Neural-network predictions for possibly hypothetical materials (not first-principles results).

compound & theory & remark & density [g/cm³] \\
\hline
amorphous Ta-P alloy (19 at.% P, balance Ta) & ML-r²SCAN & a learned potential made the glass & 14.76 \\
amorphous S47Si43Ni10 oxide & ML-r2SCAN+rVV10 & a learned potential made the glass & 2.71 \\
amorphous magnesium tungsten oxide (W/(Mg+W) = 0.37) & ML-r2SCAN+rVV10 & a learned potential made the glass & 5.14 \\
amorphous Ta68Fe28Si4 oxide & ML-r2SCAN+rVV10 & a learned potential made the glass & 6.96 \\
amorphous calcium aluminum zirconium oxide (Al/(Ca+Al+Zr) = 0.31, Zr/(Ca+Al+Zr) = 0.27) & ML-r2SCAN+rVV10 & a learned potential made the glass & 3.70 \\
amorphous Si56Mo44 oxynitride with 50% N & ML-r2SCAN+rVV10 & a learned potential made the glass & 4.18 \\
a-Se-Ge-Te (16 at.% Ge and 15 at.% Te, balance Se) & ML-r2SCAN+rVV10 & a learned potential made the glass & 4.47 \\
amorphous silicon boron aluminum oxide (B/(Si+B+Al) = 0.2, Al/(Si+B+Al) = 0.05) & ML-r2SCAN+rVV10 & a learned potential made the glass & 2.14 \\
a-InHfSiON (20.4 at.% In, 15.4 at.% Hf, 5.8 at.% Si, 29.2 at.% O and 29.2 at.% N) & ML-r2SCAN+rVV10 & a learned potential made the glass & 7.62 \\
amorphous Fe-Nb-Mo-W alloy (14 at.% Nb, 8 at.% Mo and 3 at.% W, balance Fe) & ML-r²SCAN & a learned potential made the glass & 8.56 \\
amorphous Al82Ge11Si7 oxide & ML-r2SCAN+rVV10 & a learned potential made the glass & 3.37 \\
amorphous Fe-Si-Zr alloy (30 at.% Si and 15 at.% Zr, balance Fe) & ML-r²SCAN & a learned potential made the glass & 6.48 \\
amorphous Fe55Zr31In14 oxide & ML-r2SCAN+rVV10 & a learned potential made the glass & 5.58 \\
a-P-La-B (28 at.% La and 15 at.% B, balance P) & ML-r²SCAN & a learned potential made the glass & 4.81 \\
amorphous W70B30 & ML-r²SCAN & a learned potential made the glass & 16.45 \\
amorphous lanthanum zirconium niobium yttrium oxide (Zr/(La+Zr+Nb+Y) = 0.26, Nb/(La+Zr+Nb+Y) = 0.25, Y/(La+Zr+Nb+Y) = 0.14) & ML-r2SCAN+rVV10 & a learned potential made the glass & 5.59 \\
amorphous Sn64Zn24In12 oxide & ML-r2SCAN+rVV10 & a learned potential made the glass & 6.47 \\
amorphous Si64Mg27Al9 oxide & ML-r2SCAN+rVV10 & a learned potential made the glass & 2.55 \\
a-SiYON (20.8 at.% Si, 17.7 at.% Y, 47.9 at.% O and 13.5 at.% N) & ML-r2SCAN+rVV10 & a learned potential made the glass & 3.95 \\
a-Se-Ge-Sb (30 at.% Ge and 25 at.% Sb, balance Se) & ML-r2SCAN+rVV10 & a learned potential made the glass & 5.10 \\
amorphous zirconium lanthanum gallium oxide (La/(Zr+La+Ga) = 0.32, Ga/(Zr+La+Ga) = 0.22) & ML-r2SCAN+rVV10 & a learned potential made the glass & 5.67 \\
amorphous titanium silicon lanthanum oxide (Si/(Ti+Si+La) = 0.3, La/(Ti+Si+La) = 0.22) & ML-r2SCAN+rVV10 & a learned potential made the glass & 4.09 \\
a-SiLaON (29.7 at.% Si, 5.7 at.% La, 58.2 at.% O and 6.5 at.% N) & ML-r2SCAN+rVV10 & a learned potential made the glass & 3.11 \\
amorphous Ni70Co22Si8 & ML-r²SCAN & a learned potential made the glass & 8.61 \\